the In₀.₆₈₇₅Al₀.₁₂₅Ga₀.₁₈₇₅As₀.₈₇₅Sb₀.₁₂₅/GaSb₀.₉₃₇₅As₀.₀₆₂₅ interface on GaSb(001) was studied in ML-HSE06 + spin-orbit coupling (remark: this method failed a lab check), where its valence band offset (In₀.₆₈₇₅Al₀.₁₂₅Ga₀.₁₈₇₅As₀.₈₇₅Sb₀.₁₂₅ relative to GaAs₀.₀₆₂₅Sb₀.₉₃₇₅) equals -0.43 eV.
Within ML-HSE06 + spin-orbit coupling, GaSb/Al0.125Ga0.875As0.625Sb0.375 on InAs(001) (remark: this method failed a lab check) is found to have a valence band offset (GaSb relative to Al₀.₁₂₅Ga₀.₈₇₅As₀.₆₂₅Sb₀.₃₇₅) of 0.17 eV.
Si0.09375Ge0.90625/In0.8125Ga0.1875As0.1875P0.8125 on AlAs0.5P0.5(001) was studied in ML-HSE06 + spin-orbit coupling (remark: this method failed a lab check), where its valence band offset (Si₀.₀₉₃₇₅Ge₀.₉₀₆₂₅ relative to In₀.₈₁₂₅Ga₀.₁₈₇₅As₀.₁₈₇₅P₀.₈₁₂₅) equals 0.71 eV.
the AlSb/Al₀.₁₂₅In₀.₈₇₅P interface on GaSb(001) was studied in ML-HSE06 + spin-orbit coupling (remark: this method failed a lab check), where its valence band offset (AlSb relative to In₀.₈₇₅Al₀.₁₂₅P) equals 0.46 eV.
Within ML-HSE06 + spin-orbit coupling, the AlSb/In₀.₆₂₅Al₀.₃₇₅As₀.₇₅Sb₀.₂₅ interface on InP(001) (remark: this method failed a lab check) is found to have a valence band offset (AlSb relative to In₀.₆₂₅Al₀.₃₇₅As₀.₇₅Sb₀.₂₅) of 0.26 eV.
Within ML-HSE06 + spin-orbit coupling, the Ga₀.₀₆₂₅Al₀.₉₃₇₅Sb/In₀.₁₈₇₅Al₀.₈₁₂₅As₀.₂₅Sb₀.₇₅ interface on GaSb(110) (remark: this method failed a lab check) is found to have a valence band offset (Al₀.₉₃₇₅Ga₀.₀₆₂₅Sb relative to In₀.₁₈₇₅Al₀.₈₁₂₅As₀.₂₅Sb₀.₇₅) of 0.09 eV.
Within ML-HSE06 + spin-orbit coupling, the Mg₀.₆₈₇₅Zn₀.₃₁₂₅S/ZnSe interface on Al₀.₂₅Ga₀.₇₅As(110) (remark: this method failed a lab check) is found to have a valence band offset (Zn₀.₃₁₂₅Mg₀.₆₈₇₅S relative to ZnSe) of -1.25 eV.
the In₀.₂₅Al₀.₄₃₇₅Ga₀.₃₁₂₅N/Ga₀.₉₃₇₅Al₀.₀₆₂₅N interface on InN(0001) was studied in ML-HSE06 + spin-orbit coupling (remark: this method failed a lab check), where its valence band offset (In₀.₂₅Al₀.₄₃₇₅Ga₀.₃₁₂₅N relative to Al₀.₀₆₂₅Ga₀.₉₃₇₅N) equals -0.09 eV.
the In₀.₁₈₇₅Al₀.₆₂₅Ga₀.₁₈₇₅As/Al₀.₅₆₂₅Ga₀.₄₃₇₅As₀.₈₁₂₅Sb₀.₁₈₇₅ interface on AlAs(001) was studied in ML-HSE06 + spin-orbit coupling (remark: this method failed a lab check), where its valence band offset (In₀.₁₈₇₅Al₀.₆₂₅Ga₀.₁₈₇₅As relative to Al₀.₅₆₂₅Ga₀.₄₃₇₅As₀.₈₁₂₅Sb₀.₁₈₇₅) equals -0.32 eV.
Within ML-HSE06 + spin-orbit coupling, the ZnSe₀.₇₅S₀.₂₅/In₀.₆₈₇₅Al₀.₃₁₂₅As₀.₇₅Sb₀.₂₅ interface on GaAs(110) (remark: this method failed a lab check) is found to have a valence band offset (ZnS₀.₂₅Se₀.₇₅ relative to In₀.₆₈₇₅Al₀.₃₁₂₅As₀.₇₅Sb₀.₂₅) of -1.61 eV.
Hg0.625Mg0.375Se/AlSb on InP(001) was studied in ML-HSE06 + spin-orbit coupling (remark: this method failed a lab check), where its valence band offset (Hg₀.₆₂₅Mg₀.₃₇₅Se relative to AlSb) equals -1.06 eV.
Within ML-HSE06 + spin-orbit coupling, the Ga₀.₈₁₂₅Al₀.₁₈₇₅N/Al₀.₉₃₇₅In₀.₀₆₂₅N interface on ZnO(0001) (remark: this method failed a lab check) is found to have a valence band offset (Al₀.₁₈₇₅Ga₀.₈₁₂₅N relative to In₀.₀₆₂₅Al₀.₉₃₇₅N) of 0.37 eV.
Within ML-HSE06 + spin-orbit coupling, the Ga₀.₅In₀.₅As/Ga₀.₈₇₅In₀.₁₂₅As interface on GaAs(001) (remark: this method failed a lab check) is found to have a valence band offset (In₀.₅Ga₀.₅As relative to In₀.₁₂₅Ga₀.₈₇₅As) of 0.12 eV.
Within ML-HSE06 + spin-orbit coupling, the GaSb/MgSe₀.₇₅S₀.₂₅ interface on In₀.₀₃₅Al₀.₉₆₅As(001) (remark: this method failed a lab check) is found to have a valence band offset (GaSb relative to MgS₀.₂₅Se₀.₇₅) of 2.54 eV.
Within ML-HSE06 + spin-orbit coupling, In0.3125Ga0.6875As0.25Sb0.75/In0.5Al0.5As0.4375Sb0.5625 on InSb(001) (remark: this method failed a lab check) is found to have a valence band offset (In₀.₃₁₂₅Ga₀.₆₈₇₅As₀.₂₅Sb₀.₇₅ relative to In₀.₅Al₀.₅As₀.₄₃₇₅Sb₀.₅₆₂₅) of 0.32 eV.
Within ML-HSE06 + spin-orbit coupling, GaAs/Al0.375Ga0.625As on GaSb0.375P0.625(001) (remark: this method failed a lab check) is found to have a valence band offset (GaAs relative to Al₀.₃₇₅Ga₀.₆₂₅As) of 0.22 eV.